Estimates, from a fitted model

ML-estimated energy gap [electron volts]
Ni₀.₄₅Zn₀.₅₅Fe₂O₄: 1.90
Hg₀.₀₁Mg₀.₉₉Te: 3.38
As₀.₄P₁.₆S₃: 2.67
BrNPb: 2.27
SrMgNCl: 2.88
Ba₂Li₉Ge₂GaSe₁₂: 2.30
CsAsP₃HO₁₀ (No. 15): 5.45
Ba3Gd2Cd6Sb8: 0.28
Cu₄As₂Cl₃: 1.85
MnAg₂SnS₄: 1.87
Ba(HTeO3)2: 3.95
CaLa₂S₃.₉₈Fe₀.₀₂ (No. 122): 2.57
ReI0.9F2.1 (P21/m): 1.96
CdRu₂O₄: 0.69
As₀.₈Ba₂S₅Sb₁.₂: 1.87
NdCd₃P₃: 0.81
Br0.65Cl2.35CsPb: 2.82
Ca6Nd2Ti4O17: 3.73
Ag₁.₉₈Cu₀.₀₂PtO₂: 0.54
Ba₅.₁Ca₀.₉BiB₃S₁₂: 2.46
Zn0.018Cu0.432Ag0.5InTe2: 0.91
AsO: 3.34
EuHg₂S₃: 1.87
KTbSe2: 3.02
Fe₀.₉₈Cr₀.₀₂CuO₂ (No. 166): 1.32
ZnSi₀.₈Ge₀.₂As₂: 1.67
FeS₂O₁₀: 2.65
LiNb₀.₇Ta₀.₃O₃: 3.91
KRb2Zn2H5C4O14: 5.59
RbSbS₂O₈: 4.62
NaSn₁.₈₈W₀.₁₂N₃: 1.95
Cu₀.₁₅Na₀.₈₅InTe₂: 1.30